Every entry in this file is a machine-learned estimate of what the listed functional would return, not a calculated or measured result. Some random noise has been added.

The table lists the ML-predicted r2SCAN+rVV10 relaxed separation work for SiO2(101) (α-cristobalite structure) covered first with 7.3e14 atoms/cm² of H and then with Ag(111) (remark: this method failed a lab check: a work of adhesion's change between two substrates) as 0.43 J/m2.
Based on ML-predicted r2SCAN, the interfacial dopant segregation energy for S at an interstitial site at the junction of Os (hcp) and Si(110) (remark: an idealized interface) is estimated at -2.1 eV.
For the interfacial dopant segregation energy of As on a host lattice site placed at the amorphous HfTiO4-on-Si(001) interface (remark: an idealized interface; a learned potential made the glass), ML-predicted r2SCAN yields -0.7 eV.
ML-predicted r2SCAN relaxed work of separation for baddeleyite-type ZrO2(-111) coated with Ni(001), with O at a dose of 6.8e14 cm^-2 at the boundary (remark: not checked against measurements): 0.9 J/m2.
The ML-predicted HSE06 prediction for the pair binding energy (energy of the isolated neutral defects minus that of the neutral pair) of a single Na atom replacing Mo and a single Ru adatom on neighbouring sites in monolayer MoSe2 is about 2.5 eV.
For a system consisting of Sn at a site normally held by Si at the interface of Si(111) with an overlayer of Sr (remark: an idealized interface), the ML-predicted r2SCAN segregation energy per dopant atom is about -1.1 eV.
ML-predicted HSE06 binding energy (energy released when two neutral defects form a neutral pair) for Au substituting for Si as a nearest neighbour of a single Be atom replacing Si in SiGe, ordered as zinc blende (the real alloy is random): 0.53 eV.
The predicted segregation energy per atom (most stable interface position minus a position inside the semiconductor) for the W/Si(111) heterointerface hosting a substitutional Sb atom (remark: an idealized interface), using ML-predicted r2SCAN, is about -0.76 eV.
We report the ML-predicted r2SCAN+rVV10 relaxed work of separation (cost per unit area of detaching the film, with the impurity on the more favourable face) for an interface holding Mg at 2.2 atoms per nm² between Sn(100) and TiN(001) (rock salt structure) (remark: this method has passed no lab check, and failed one on pairs that react) as 1.14 J/m².
Going by ML-predicted HSE06, the binding energy for one Sn atom in place of a host Si atom in the first coordination shell of one Cu atom in place of a host Si atom in Si (remark: all defects neutral) should be about 0.3 eV.
The ML-predicted HSE06 neutral binding energy (referenced to the two isolated neutral defects, positive if pairing is favoured) for the Se_Ge substitutional defect and As on the Ge sublattice in adjacent positions in the germanium lattice is about 0.7 eV.
The neutral-state binding energy obtained with ML-predicted HSE06 for a single F atom replacing O next to a vacant Zr site in HfZrO4 is 4.65 eV.
ML-predicted r2SCAN predicts the segregation energy per atom (most stable interface position minus a position inside the semiconductor) for Ga at a site normally held by Si at the interface of SiGe(001) with an overlayer of Y (remark: an idealized interface) to be -0.81 eV.
In the case of one Se atom in place of a host Si atom at the Si(001) face beneath a layer of amorphous Al2O3 (remark: an idealized interface; a learned potential made the glass), the segregation energy per atom (most stable interface position minus a position inside the semiconductor) from ML-predicted r2SCAN is about -2.4 eV.
Based on ML-predicted HSE06, the defect-pair binding energy (all species neutral, positive for attraction) for monolayer MoTe2 containing Bi at a site normally held by Mo and Au substituting for Te as nearest neighbours is estimated at 1.3 eV.
